Surrogate-model predictions

surrogate HSE06 predicts that a complex of Si in place of one Al atom and an Al_i interstitial in wurtzite AlN (remark: shallow levels aren't counted) has a 0/-2 charge-state transition energy above the VBM of 5.38 eV. ML-predicted HSE06 predicts that Ag on Si's site next to interstitial O in silicon (remark: shallow levels aren't counted) has a +1/0 level relative to the VBM of 0.3 eV. ML-predicted HSE06 gives a complex of substitutional S on the O sublattice and the In vacancy in c-In2O3 (remark: shallow levels aren't counted) a ε(+5/+3) − E_V of 1.4 eV. ML-estimated HSE06 predicts that a Li atom at an interstitial site beside Ga at a Si site in β-Si3N4 (remark: shallow levels aren't counted) has a (0/-2) level measured from the valence band maximum of 5.2 eV. surrogate HSE06 predicts that a complex of substitutional O on the La site and As at a site normally held by Al at nearest-neighbour separation in rhombohedral LaAlO3 in R-3c (remark: shallow levels aren't counted) has a thermodynamic charge transition level (-4/-5) from the valence band of 4.77 eV. ML-predicted HSE06 predicts that the O_N-Ta_Si complex in sinoite (Si2N2O) (remark: shallow levels aren't counted) has a ε(+1/0) − E_V of 3.21 eV. ML-estimated HSE06 gives the Se_P-V_P complex in cubic GaP (remark: shallow levels aren't counted) a thermodynamic 0/-1 level above the valence band of 1.76 eV. ML-predicted HSE06 predicts that a vacancy on the Ti sublattice directly beside Li occupying one Ti site in anatase TiO2 in I41/amd (remark: shallow levels aren't counted) has a transition level above valence band (-1/-3) of 1.72 eV.